Neural-network predictions for materials that may not exist (not first-principles results):

Calculations on a Cl_{Se} center in Ca₂B₄Se₁₃ (P2₁/c) with ML-DD-RSH-CAM (remark: further charges may be stable) yield a donor level (+1/0) above Ev of 1.01 eV.
Calculations on Al₇Ag₂YBa₂ (R-3m) with ML-r²SCAN yield a plasma frequency of 3.86 eV.
With ML-r²SCAN, we obtain for ErS on AlGaN2(0001) an interfacial energy of 0.40 J/m^2.
Calculations on Cu₁₆Ti₉Ta₃Li₈ (Fddd) with ML-HSE yield a predicted electronic band gap of 0.00 eV.